Predictions of a model fitted to DFT for known or invented materials.

When the dilute limit of Ga doping in plutonium (R-3m) is calculated with ML-r2SCAN+rVV10, the E_sol relative to the pure solute element is -0.84 eV. We ran ML-r2SCAN and r2SCAN+rVV10 on vanadium trifluoride oxide (Cm) and found that its high-frequency dielectric constant is 2.88. When MnAl7O16 (C2) is calculated with ML-r²SCAN, the shear elastic modulus is 79 GPa. When Zn2Ni4Ge6Rh3 (Fm-3m) is calculated with ML-r²SCAN, the formation energy is -0.28 eV per atom.